Crystal, Space group, Case, Method, Remark, Result
tetragonal CaLa2Sc, P4mm, -, ML-DFT-r2SCAN, -, ΔHf 0.08 eV/atom
monoclinic Sr2Zn2As3, C2/m, As-site Mo (MoAs), ML-DFT-HSE06, further charges may be stable, trap level Et − Ev (0/+1) 0.21 eV
rhombohedral Nb3N(10-17), R-3c, -, ML-DFT-r2SCAN, -, γ_surf 2.51 J m-2
TaSnPd15Pb3, Pbam, -, ML-DFT-r2SCAN, -, ΔHf -0.37 eV/atom